Formula  Functional  Interface energy [J/m²]
ErSi on Ga2AsP(110)  ML-r²SCAN  -0.41
Zr on α-Ga2O3(0001)  ML-r²SCAN  -5.62
ScAg$_4$ on an InGaP$_2$(001) substrate  ML-r²SCAN  0.04
PtIn$_2$ on a ZnSe(110) substrate  ML-r²SCAN  0.91
ScSi on a ZnO(10$\bar{1}$0) substrate  ML-r²SCAN  -3.08
TaRh$_3$ on a N-terminated diamond(110) substrate  ML-r²SCAN  5.07
YC2 on InGaP2(110)  ML-r²SCAN  -0.31
YIn on In2AsP(110)  ML-r²SCAN  -0.92
Ti3Ir on AlGaAs2(001)  ML-r²SCAN  0.21
La$_3$Sn$_7$ on a BP(001) substrate  ML-r²SCAN  0.49
PtZn on an InAs(110) substrate  ML-r²SCAN  0.86
TaSi$_2$ on an AlGaN$_2$(000$\bar{1}$) substrate  ML-r²SCAN  1.70
ZrRh$_3$ on a diamond(110) substrate  ML-r²SCAN  3.96
Bi on a ZnS(001) substrate  ML-r²SCAN  0.77
MgRh on InAs(110)  ML-r²SCAN  0.14
PtPb$_4$ on a GaSb(110) substrate  ML-r²SCAN  0.47
C$_{49}$-TiSi$_2$ on a SiGe(110) substrate  ML-r²SCAN  1.39
Ta$_2$AlC on a GaAs(110) substrate  ML-r²SCAN  0.65
C$_{49}$-TiSi$_2$ on a β-Ga$_2$O$_3$(100) substrate  ML-r²SCAN  -1.55
TiRh$_3$ on a Si(100) substrate, with segregated Se  ML-r²SCAN  -0.80
Nb$_3$Ga on an InAs(110) substrate  ML-r²SCAN  0.46
ScIr on a Si(100) substrate  ML-r²SCAN  0.56
Nb3Pb on β-Ga2O3(100)  ML-r²SCAN  -0.18
IrSi on an InAs(100) substrate  ML-r²SCAN  1.32